Properties predicted by machine learning for materials that may not exist (not calculations).

Q: What does ML-r²SCAN give for Sr2Ru3Ag [R-3m]?
A: The interband ε2 (1.25 eV) is 38.2.

Task: estimate the ML-r²SCAN result for Bi8NiDy2 [P4/mmm].
Answer: interband ε2 (1.25 eV) 41.3

Task: estimate the ML-r²SCAN result for Sr2Ga9Nb [P4/mmm].
Answer: interband ε2 (1.25 eV) 40.4

Task: estimate the ML-r²SCAN result for Gd5Y [P42/nmc].
Answer: interband ε2 (1.25 eV) 24.2

Q: What does ML-r²SCAN give for Au6La5Sr [Cmmm]?
A: The interband ε2 (1.25 eV) is 16.4.

Q: What does ML-r²SCAN give for AlPt5Hf [P4/mmm]?
A: The interband ε2 (1.25 eV) is 14.9.

Q: What does ML-r²SCAN give for AlPtRuSc [Cm]?
A: The interband ε2 (1.25 eV) is 32.5.

Q: What does ML-r²SCAN give for Be2Cu2CaSr [P-3m1]?
A: The interband ε2 (1.25 eV) is 17.8.